Surrogate-model predictions

When La(111)/NbB(010) is calculated with ML-predicted r2SCAN+rVV10 (remark: this method has passed no lab check, and failed one on pairs that react), the work of separation is 3.09 J/m².
We ran ML-predicted r2SCAN+rVV10 on LaCrO3(001) covered by TmMg(110) (remark: this method failed a lab check: work of separation) and found that its work of separation is 3.02 J/m².
We ran ML-predicted r2SCAN+rVV10 on LaRu2(100) covered by Cr2AlC(0001) and found that its work of separation is 4 J/m².
When F-43m AlP(100) on Fm-3m Ba2MgWO6(100) is calculated with ML-predicted r2SCAN+rVV10, the work of separation is 1.92 J/m².